Calculated results with some random noise added

bixbyite indium oxide, interstitial vanadium diffusion, q=+5; approximate r²SCAN; energy barrier for three-dimensional migration 1.7 eV
hexagonal lanthanum oxide (P$\bar{3}$m1, no. 164), defect pair of a substitutional hafnium impurity at the lanthanum site and a substitutional fluorine impurity at the oxygen site; approximate HSE; E$_{CBM}$ - E(2+/1+) 0.43 eV
rutile titanium dioxide, Mg$_\text{i}$ migration, q=+2; approximate r²SCAN; E$_m$ along [0 0 1] 0.41 eV
zinc-blende boron nitride, W$_\text{i}$ migration, q=+2; approximate r²SCAN; energy barrier for three-dimensional migration 2.51 eV